Machine-learning estimates, not calculations

compound, symmetry, case, functional, result
zinc-blende boron arsenide, -, scandium-cobalt pair (Sc_B–Co_i), ML-estimated DFT-HSE06, E_bind (positive means attraction) for Sc_B^0 + Co_i^+1 → (Sc_B-Co_i)^+1 0.32 eV
alpha-quartz silica, -, selenium-fluorine pair (Se_O–F_i), ML-estimated DFT-HSE06, E_bind (positive means attraction) for Se_O^+2 + F_i^+1 → (Se_O-F_i)^+3 2.41 eV
tetragonal tin monoxide, -, carbon-cobalt pair (C_O–Co_i), surrogate DFT-HSE06, E_bind (positive means attraction) for C_O^0 + Co_i^+1 → (C_O-Co_i)^+1 0.59 eV
tetragonal rutile tin dioxide, -, arsenic-gallium pair (As_O–Ga_Sn), surrogate DFT-HSE06, E_bind (positive means attraction) for As_O^+1 + Ga_Sn^-1 → (As_O-Ga_Sn)^0 1.24 eV
zinc-blende Si0.5Ge0.5, -, "scandium-tin pair (Sc_Si–Sn_Ge), ordered mixed crystal", ML-estimated DFT-HSE06, E_bind (positive means attraction) for neutral defects 0.02 eV
zinc oxide, -, manganese-silicon pair (Mn_Zn–Si_Zn), surrogate DFT-HSE06, E_bind (positive means attraction) for Fermi level at the conduction band minimum 0.14 eV
Si2N2O, Cmc21, Sn on Si's site next to Y on Si's site, surrogate DFT-HSE06, E_bind (positive means attraction) for Sn_Si^0 + Y_Si^+1 → (Sn_Si-Y_Si)^+1 0.42 eV
germanium, -, aluminum-indium pair (Al_Ge–In_Ge), ML-estimated DFT-HSE06, E_bind (positive means attraction) for neutral defects -0.12 eV
wurtzite BeO, P63mc, Ge on Be's site next to a vacancy of O, ML-DFT-HSE06, E_bind (positive means attraction) for Fermi level at the conduction band minimum 1.34 eV
ferroelectric orthorhombic hafnium oxide, -, tin-cobalt pair (Sn_Hf–Co_i), ML-estimated DFT-HSE06, E_bind (positive means attraction) for Sn_Hf^-2 + Co_i^-1 → (Sn_Hf-Co_i)^-3 0.49 eV
gallium nitride, -, barium-gallium pair (Ba_Ga–Ga_i), estimated DFT-HSE06, E_bind (positive means attraction) for neutral defects 3.32 eV
β-silicon nitride, -, hafnium-phosphorus pair (Hf_Si–P_N), ML-predicted DFT-HSE06, E_bind (positive means attraction) for Hf_Si^0 + P_N^0 → (Hf_Si-P_N)^0 -0.22 eV